Approximate values: calculated results with some random noise added.

Our approximate r2SCAN+rVV10 estimate of the W_sep for Fm-3m YH2(111) on P63/mmc InGaO3(0001) (remark: this method failed a lab check: work of separation) is about 1.7 J m-2.
The approximate DFT-HSE06 functional places the E_bind (positive = bound) for neutral pair from neutral constituents for Cl at an interstitial site adjacent to a substitutional C atom in diamond cubic silicon (remark: the host may rearrange around C_Si–Cl_i(0)) at about 0.8 eV.
Here the dopant energy at the interface relative to that in bulk In0.5Ga0.5As for oxygen occupying the arsenic site at the boundary between the In0.5Al0.5As layer and the underlying In0.5Ga0.5As(001) (incorporated dose: 1.44x10^14 at/cm2) is given by approximate DFT-r2SCAN as about -0.98 eV.
This section concerns B on Si's site next to C on Si's site in zinc-blende SiGe (F-43m, an ordered alloy) (remark: B_Si–C_Si(-1) can rearrange into a lower defect; B_Si(-1) can rearrange into a lower defect; C_Si(0) can rearrange into a lower defect), whose E_bind (positive = bound) for neutral pair from neutral constituents in approximate DFT-HSE06 is about 0.04 eV.
For Ga migration by the vacancy mechanism in Ni (Fm-3m, fcc, on Ni's site, paired with a vacancy of Ni), we find the approximate DFT-r2SCAN activation energy for diffusion to be 2.30 eV.
The approximate DFT-HSE06 energy of the highest-lying transition state in which the impurity atom moves for the Na–vacancy pair moving on the Zn sublattice in zinc-blende ZnS (q = -3) (remark: The guest and the vacancy have formal charges of one sign, so they may repel, and be kept together only by the definition; In r2SCAN a form with the empty site further from the guest, or the host further rearranged, lies up to 0.3 eV below the lowest compact form; The r2SCAN search in 216 sites also met a path whose top is at only about 0.9 eV) is about 0.0 eV.
Q: What is the approximate r2SCAN+rVV10 with HSE06 band edges CBO (Bi2Te2Se relative to GaS) for 1L-Bi2Te2Se/1L-GaS? A: about -2.23 eV.
Turning to antimony occupying the phosphorus site at the boundary between the In0.5Al0.5P layer and the underlying In0.5Ga0.5P(001) (incorporated dose: 1.55x10^14 at/cm2), the approximate DFT-HSE06 change in band lineup (In0.5Al0.5P minus In0.5Ga0.5P) amounts to about -0.01 eV.
In the approximate DFT-HSE06 description of As on C's site next to Be on C's site in C (Fd-3m), the E_bind (positive = bound) for neutral pair from neutral constituents is 6.02 eV.
In the approximate DFT-HSE06 description of a substitutional Y impurity at the Hf site adjacent to a substitutional C impurity at the O site in polar orthorhombic hafnium oxide (Pca2_1), the charge-state transition level (-/2-) under the CBM is about 2.7 eV.
As for C migration by the interstitial mechanism in ZrSiO4 (I41/amd, zircon-type, charge +4), the migration barrier Em in the [0 0 1] direction with approximate DFT-HSE06 comes out at about 2.08 eV.
For a substitutional Ta impurity at the Zr site adjacent to a substitutional Mg impurity at the Zr site in monoclinic zirconia (remark: the host may rearrange around Mg_Zr–Ta_Zr(+1)), the approximate DFT-HSE06 E_bind (positive = bound) for Mg_Zr^0 + Ta_Zr^+ → (Mg_Zr-Ta_Zr)^+ is about 0.59 eV.
Using approximate DFT-HSE06, we find that the charge-state transition level (0/2-) referenced to the VBM for a substitutional Ti impurity at the Hf site adjacent to a substitutional Sr impurity at the Hf site in monoclinic hafnium oxide (remark: the host may rearrange around Sr_Hf–Ti_Hf(0)) is about 1.50 eV.
We report the approximate DFT-r2SCAN migration barrier Em in the [0 0 1] direction for Ag_i diffusion in rutile tin dioxide (q = +1) as about 0.37 eV.
The unrelaxed W_sep that approximate r2SCAN+rVV10 assigns to the ML WSi2N4/Bi(0001) interface is about 0.4 J m-2.
The predicted E(d = 4.03 Å) − E(nearest pair) for q = +2 (lowest found) for an O monovacancy adjacent to a substitutional Ga impurity at the In site in cubic indium oxide, using approximate DFT-r2SCAN, is 0.5 eV.
